# Neural-network predictions (not simulated directly)

formula & symmetry & system & theory & remark & result \\
\hline
thulium tantalum oxide TmTaO$_{4}$ & P2/c & (120) facet & ML-r2SCAN+rVV10 & 4f levels left out & ionisation energy 7.35 eV \\
InGa3N4 & Cm & Co on Ga's site & an ML model of the study of a defect (r2SCAN, against HSE06's band edges) & further charges may be stable & defect formation energy at mid-gap under the most favorable growth conditions 1.82 eV \\